Machine-learning estimates for possibly hypothetical materials

compound	symmetry	case	functional	remark	result
1L PtS$_2$ contacted by Td-MoTe$_2$	-	-	ML-r2SCAN+rVV10	-	unrelaxed work of separation W$_{sep}$ 0.3 J/m^2
BeB$_2$Te$_4$	I$\bar{4}$	(100) surface plane	ML-r2SCAN+rVV10	-	ionization potential 5.1 eV
Al$_{0.9}$Tb$_{0.1}$O$_{1.5}$/InAlAs$_2$ interface	-	-	ML-r2SCAN with hybrid band edges	a learned potential made the glass; this method failed a lab check; 4f levels left out	conduction-band offset ΔE$_c$ (Al$_{0.9}$Tb$_{0.1}$O$_{1.5}$ minus InAlAs$_2$) 1.9 eV
tetragonal Nb$_4$O$_5$(100)/SiO$_2$(001) [P4$_1$2$_1$2] junction, lattice match 4	-	-	ML-r2SCAN+rVV10	this method failed a lab check	work of interfacial separation 2.8 J/m^2
potassium bromide	Fm$\bar{3}$m	-	ML-r2SCAN and r2SCAN+rVV10	-	static dielectric constant ε$_0$ 4.6
La$_4$ThAs$_5$ (lanthanum thorium arsenide)	I4/m	-	ML-r²SCAN	-	electrical resistivity at 300 K 29 μΩ·cm
Ca(001) on IrO2(101) (rutile structure)	-	-	ML-r2SCAN+rVV10	this method failed a lab check	work of separation (WoS) 3.9 J/m^2
Rb$_3$Li$_{10}$Tl$_2$P$_5$Se$_{20}$	Pc	-	ML-r2SCAN+rVV10	-	bulk modulus B 23 GPa